# Machine-learning estimates for possibly hypothetical materials

Compound; Space group; Case; Method; Remark; E(0/1-) - E_VBM [eV]
NaGaO2; Pna21; Na vacancy; ML-HSE06 hybrid DFT; further charges may be stable; 0.94
Na₃O₃Sb; I4̄3m; Hᵢ defect; ML-DD-RSH-CAM; further charges may be stable; 3.88
CuInSiS4; I-4; N on S's site; ML-r²SCAN with HSE06 band edges; further charges may be stable; 1.23
O₆PtV₂; Pmna; Oᵢ defect; ML-HSE06 hybrid DFT; further charges may be stable; 1.18
Y2SiO5; P21/c; Zr on Y's site; ML-r²SCAN with HSE06 band edges; further charges may be stable; 5.86
Ga4SnS7; Pc; N on S's site; ML-r²SCAN with HSE06 band edges; further charges may be stable; 0.68
Bi₄La₆Mn₄O₁₂S₇; P2/c; Sᵢ defect; ML-r²SCAN with HSE06 band edges; further charges may be stable; 1.04
Sr2ZnBiP; P21/m; C on P's site; ML-HSE06 hybrid DFT; further charges may be stable; 0.12
Ga₃P₄Sc; P4̄3m; P_Sc defect; ML-DD-RSH-CAM; further charges may be stable; 2.04
CdZnGe2P4; I-4; Al on Ge's site; ML-r²SCAN with HSE06 band edges; further charges may be stable; 0.02
Al₃InO₆; R32; N_O defect; ML-r²SCAN with HSE06 band edges; further charges may be stable; 2.40
Ca₂O₇V₂; P2₁/c; Vac_V defect; ML-r²SCAN with HSE06 band edges; further charges may be stable; 2.89
Ag₂CdGeS₄; I4̄; Ag_Cd defect; ML-r²SCAN with HSE06 band edges; further charges may be stable; 0.46
Ca₅O₆Zn; C2/m; Fe_Zn defect; ML-r²SCAN with HSE06 band edges; further charges may be stable; 4.65
O₄SnTi; P2/c; S_Sn defect; ML-r²SCAN with HSE06 band edges; further charges may be stable; 3.91
monoclinic La₂O₅Si; -; Zr_La defect; ML-r²SCAN with HSE06 band edges; further charges may be stable; 5.73
AgGaTe₃Zn; Cm; N_Te defect; ML-DD-RSH-CAM; further charges may be stable; 0.02
HfNa₂O₇Si₂; P1̄; Ir_Hf defect; ML-r²SCAN with HSE06 band edges; further charges may be stable; 3.26
Li2Y4W7O22; P3; N on O's site; ML-r²SCAN with HSE06 band edges; further charges may be stable; 0.69
I₄STl₆; P4/mnc; S_I defect; ML-HSE06 hybrid DFT; further charges may be stable; 0.10
O₆SnSrTe; P312; Cr_Sn defect; ML-DD-RSH-CAM; further charges may be stable; 3.16
Li2ScIO6; R3; Mg on Sc's site; ML-r²SCAN with HSE06 band edges; further charges may be stable; 1.37
Ag2ZnSnTe4; I-4; Al on Sn's site; ML-r²SCAN+rVV10 with HSE06 band edges; further charges may be stable; 0.03
Al₅C₃P; P6₃mc; P_Al defect; ML-DD-RSH-CAM; further charges may be stable; 1.84
CaHfN₂; P4/nmm; Si_N defect; ML-HSE06 hybrid DFT; further charges may be stable; 1.40
Cu₂S₂SeSi; Imm2; N_S defect; ML-DD-RSH-CAM; further charges may be stable; 0.79
Bi₂O₂Se₃Sr₂; C2/m; Li_Sr defect; ML-DD-RSH-CAM; further charges may be stable; 0.00
Ir₅Sb₅Ta₄; I4̄; V_Sb defect; ML-HSE06 hybrid DFT; further charges may be stable; 0.83
Ca₃Ga₂P₄; C2/c; Ga_Ca defect; ML-r²SCAN with HSE06 band edges; further charges may be stable; 0.61
NaAsSi5O9; P21/c; Na on As's site; ML-DD-RSH-CAM; further charges may be stable; 3.90
O₆SnTa₂; C2/c; F_O defect; ML-HSE06 hybrid DFT; further charges may be stable; 2.74
CaO₁₀S₃; P2₁/c; N_O defect; ML-r²SCAN with HSE06 band edges; further charges may be stable; 2.35